crystal; method; remark; dielectric constant κ (static)
amorphous SiTeCaON (17.2 at.% Si, 16.1 at.% Te, 3.3 at.% Ca, 50.8 at.% O and 12.7 at.% N); ML-r²SCAN; a learned potential made the glass; 11.2
amorphous tantalum titanium germanium oxide (Ta0.52Ti0.27Ge0.21O2.26); ML-r²SCAN; a learned potential made the glass; 16.8
amorphous IGZO (Ga:Zn:In = 90:6:4); ML-r²SCAN; a learned potential made the glass; 11.5
amorphous Se-In-Ag-Ge (26 at.% In, 24 at.% Ag and 18 at.% Ge, balance Se); ML-r²SCAN; a learned potential made the glass; 27.2
amorphous Ta66Zr34 oxide; ML-r²SCAN; a learned potential made the glass; 20.2
amorphous S-As-In (43 at.% As and 11 at.% In, balance S); ML-r²SCAN; a learned potential made the glass; 13.5
amorphous indium silicon tin oxide (In0.82Si0.14Sn0.04O1.59); ML-r²SCAN; a learned potential made the glass; 14.5
amorphous silicon lanthanum titanium boron oxide (Si0.64La0.14Ti0.11B0.11O1.875); ML-r²SCAN; a learned potential made the glass; 7.03
amorphous Pb52Ga38Te10 oxide; ML-r²SCAN; a learned potential made the glass; 16.8
amorphous B45Ti41P14 oxide; ML-r²SCAN; a learned potential made the glass; 9.6
amorphous Hf80W20 oxynitride with 30% N; ML-r²SCAN; a learned potential made the glass; 21.3
amorphous Ta97Ti3 oxide; ML-r²SCAN; a learned potential made the glass; 19.6
amorphous silicon boron aluminum zirconium oxide (Si0.67B0.18Al0.11Zr0.04O1.855); ML-r²SCAN; a learned potential made the glass; 4.24
amorphous S-As (49 at.% As, balance S); ML-r²SCAN; a learned potential made the glass; 9.4
amorphous zinc tungsten silicon oxide (Zn0.78W0.12Si0.1O1.34); ML-r²SCAN; a learned potential made the glass; 12.5
amorphous SiAlBaON (22.6 at.% Si, 12.1 at.% Al, 5.7 at.% Ba, 40.5 at.% O and 19.1 at.% N); ML-r²SCAN; a learned potential made the glass; 8.3